These calculated values have been blurred a little, so none is exact

Task: estimate the approximate HSE06 result for La substituting for Hf next to the Cu interstitial in monoclinic HfO2.
Answer: binding energy (positive if they attract) (La_Hf(0) + Cu_i(+2) → La_Hf–Cu_i(+2)) 0.76 eV